All results below come from a machine-learned surrogate that estimates what the named method would give; none is a calculation or measurement. Some random noise has been added.

Result for a vacancy whose nearest neighbours include four N in Si (Fd-3m) with Ta at an interstitial site attached, estimated HSE06 level, trapping energy (energy released when the neutral cluster binds one more neutral interstitial): about 0.4 eV.
Estimated r2SCAN | the interface between Ta(110) and HfO2(001) (baddeleyite structure) containing F at a coverage of 3/4 ML (remark: not checked against measurements) | impurity-modified work of separation | 1.1 J/m²
For the F_O substitutional defect and a single N interstitial on neighbouring sites in monoclinic HfO2, the neutral complex binding energy at the estimated HSE06 level of theory is 3.2 eV.
As for a single B interstitial in the first coordination shell of one B atom in an interstitial position in fluorite CeO2 (remark: all defects neutral), the defect-defect binding energy with estimated HSE06 comes out at about -0.1 eV.
System: one Cu atom in an interstitial position bound to a vacancy decorated with two Sb on adjacent substitutional sites in Ge (Fd-3m) (remark: all defects neutral); functional: estimated HSE06; interstitial trapping energy: 2.8 eV.
The estimated r2SCAN dopant segregation energy for one Zn atom in place of a host Si atom at the plane of contact between Ni3Ge and SiGe(001) (remark: an idealized interface) is -0.90 eV.
Result for a film of Nb(110) on SrO-ended SrTiO3(001) (cubic perovskite structure) with C impurities at 3.3e14 cm⁻² at the interface (remark: not checked against measurements), estimated r2SCAN level, interfacial work of separation (both surfaces relaxed, impurity retained by the one that binds it more strongly): about 0.9 J/m2.
Going by estimated r2SCAN, the relaxed work of adhesion for ScB2(10-11) (aluminium diboride structure) covered first with Cr at a dose of 1.1e15 cm^-2 and then with Mo(110) (remark: not checked against measurements) should be about 4.0 J/m2.
This section concerns N-ended ε-Fe2N-type Ta2N(-12-11) coated with NiAl(110), with 8.8 atoms of N per square nanometre at the boundary (remark: this method has passed no lab check, and failed one on pairs that react), whose relaxed separation work in estimated r2SCAN+rVV10 is 2.4 J/m².
The predicted pair binding strength (energy by which the neutral pair lies below its separate neutral constituents) for a single Ti atom replacing C directly beside an extra Co atom between lattice sites in C, using estimated HSE06, is 3.38 eV.
The estimated r2SCAN data give the segregation energy (energy change on moving the dopant from inside the semiconductor to its most stable interface site) for one Ni atom in an interstitial position at the junction of ZrSi and Si(110) (remark: an idealized interface) as about -1.80 eV.
As for Sc3RuC4 on Si(110) with an extra F atom between lattice sites at the interface (remark: an idealized interface), the segregation energy (negative when the best interface site is more stable than a site inside the semiconductor) with estimated r2SCAN comes out at -3.0 eV.
Density functional theory with estimated HSE06 puts the neutral complex binding energy for Zr at an interstitial site next to substitutional Mn on the Ge site in SiGe (F-43m) at about 2.4 eV.
With estimated HSE06, the neutral-pair binding energy for a pair of adjacent defects in monoclinic ZrO2 comprising a single Si atom replacing O and a single Cl interstitial is 3.1 eV.
